Surrogate-model predictions

According to ML-predicted r²SCAN+rVV10, Cd(0001) on Sn-ended Ti2SnC(0001) (211 MAX structure) (remark: this method has passed no lab check, and failed one on pairs that react) has an interface separation energy of 1.18 J/m^2. At the ML-predicted r²SCAN+rVV10 level, a film of cubic CaS(100) on rhombohedral CdCl2(0001) shows a work of separation per unit area of 0.24 J/m^2. According to ML-predicted r²SCAN+rVV10, C2/m NbTe2(20-1) on Fm-3m ThN(111) has a work of separation per unit area of 2.45 J/m^2. According to ML-predicted r²SCAN+rVV10, a film of cubic FeNi3(100) on cubic TiN(100) has a work of separation per unit area of 2.52 J/m^2.